Estimates, from a fitted model

Columns: ML-estimated highest Raman-active frequency [THz]; ML-estimated characteristic Debye temperature [K]; ML-estimated thermal conductivity [W m⁻¹ K⁻¹]; ML-estimated tensile modulus [GPa]; ML-estimated volume per atom [Å³]
C₂NiRb₂ is 56 209 2.2 36.6 24.9
K₂Ca(HfO₃)₂ is 23 414 2.6 153 15.00
Rb2TiF4Cl2 is 19 215 1.2 28.4 20.9
monoclinic EuGd₂SrO₅ (P2₁/c) is 18 353 1.7 148 15.41
LiNa3(IrO3)2 (C2/m) is 19 362 3.4 106 10.86
Mn(AsO₂)₂ is 24 299 2.6 54 14.86
Co₂Ag₄O₅ is 17 252 7.3 83 12.07
BaGeOS₂ is 23 241 1.4 46.9 24.3
Ta₄Ge₃Te₁₆ is 7.1 164 1.1 45.9 28.4
Ge₂.₈₈Si₀.₁₂Bi₃O₁₀.₅ is 28 313 1.6 90 14.65
Au₄Ge₄Nd₃ is 6.1 250 12 110 20.6
Bi₂MoO₄(TeO₃)₂ is 27 259 1.0 72 14.66
Ba₃Fe₂H₁₀O₁₀ is 110 318 1.6 53 10.56
GaMn6NO10 is 27 442 3.0 112 11.26
As₃Au₂ is 7.1 194 1.8 73 20.8
HoGaO₃ is 21 495 6.7 231 11.61
orthorhombic NbAsS (Pnma) is 12 390 6.1 185 17.25
NbIF₈ is 23 191 0.9 22.2 16.39
InZnPO is 15 330 8 98 18.33
NaSe₂Tm is 5.8 246 2.9 67 24.9
Sr2CaOsO6 is 23 397 2.6 134 13.64
La₆MnGe₂S₁₄ is 12 278 1.3 75 23.3
monoclinic La₂MnPtO₆ (P2₁/c) is 19 343 2.4 141 12.75
Ca12YZr3N13 is 20 491 2.7 136 16.35